# Values estimated by a neural network for real and hypothetical materials

| Crystal | Symmetry | Functional | θ_Debye [K] |
|---|---|---|---|
| orthorhombic CuCrTiS4 | Ima2, no. 46 | ML-r2SCAN meta-GGA | 416 |
| rhombohedral SmMn6In6Sn6 | R-3m, no. 166 | ML-r2SCAN meta-GGA | 232 |
| La4As3Se | Cmmm | ML-r2SCAN+rVV10 | 288 |
| orthorhombic BaAuCu2Al | Imm2, no. 44 | ML-r2SCAN meta-GGA | 188 |
| hexagonal DySbIn | P-62m, no. 189 | ML-r2SCAN meta-GGA | 214 |
| Pa2Pd2Sn | P4/mbm | ML-r2SCAN meta-GGA | 215 |
| La5Sc3Ge3P2Rh2 | P-4m2 | ML-r2SCAN meta-GGA | 290 |
| Ba2Sr4Cr3O15 | P-1 | ML-r2SCAN+U | 333 |
| CsMnF3 | Pm-3m | ML-r2SCAN+U | 341 |
| Ti2BaGa2 | P4/mbm | ML-r2SCAN meta-GGA | 305 |
| Ba4PbSe5 | I4 | ML-r2SCAN+rVV10 | 200 |
| triclinic C7H12N2O3 | P-1, no. 2 | ML-r2SCAN+rVV10 | 364 |
| triclinic FeZr2O5 | P-1, no. 2 | ML-r2SCAN+U | 497 |
| tetragonal In2RuAuN | P4/mmm, no. 123 | ML-r2SCAN meta-GGA | 296 |
| orthorhombic In4FeGe3 | Cmcm, no. 63 | ML-r2SCAN meta-GGA | 212 |
| triclinic Dy2Ca(SO4)2(TeO3)2 | P-1, no. 2 | ML-r2SCAN meta-GGA | 345 |
| monoclinic Ni12B3P | Pm, no. 6 | ML-r2SCAN meta-GGA | 485 |
| Pd2PtSe6 | C2/m | ML-r2SCAN+rVV10 | 196 |
| Fe2F3(FH)2 | C2/m | ML-r2SCAN+U+rVV10 | 373 |
| rhombohedral HfTaMn2Ir12 | R-3m, no. 166 | ML-r2SCAN meta-GGA | 393 |
| Nd6PdAg | I4/mmm | ML-r2SCAN meta-GGA | 177 |
| orthorhombic La6ZnCo2Ag | Pnma, no. 62 | ML-r2SCAN meta-GGA | 153 |
| Y4MnSiNi2Se6 | I4/mmm | ML-r2SCAN meta-GGA | 337 |
| hexagonal BiAlZn4 | P6/mmm, no. 191 | ML-r2SCAN meta-GGA | 207 |
| triclinic C24H16HgMn2Rh4S6Sb2 | P-1, no. 2 | ML-r2SCAN+rVV10 | 285 |
| monoclinic Be4Al7CrO16 | Pm, no. 6 | ML-r2SCAN+U+rVV10 | 1013 |
| tetragonal Sr2LiZn6Cu3Pd | P4/nmm, no. 129 | ML-r2SCAN meta-GGA | 233 |
| tetragonal NiMnBiO6 | P4_2nm, no. 102 | ML-r2SCAN+U | 493 |
| orthorhombic ZrNb4Mo3 | Pmmm, no. 47 | ML-r2SCAN meta-GGA | 313 |
| YMn2Bi4S2O6 | I4/mmm | ML-r2SCAN+rVV10 | 282 |
| tetragonal Sc4FeZn3 | P4/mmm, no. 123 | ML-r2SCAN meta-GGA | 351 |
| tetragonal Ca2CoMgN | P4/mmm, no. 123 | ML-r2SCAN meta-GGA | 447 |